crystal & symmetry & theory & effective mass of electrons [m_e] \\
\hline
CaO$_9$Sb$_2$Ta$_2$ & I4/mmm & ML-r²SCAN, without spin-orbit coupling, over all directions & 0.58 \\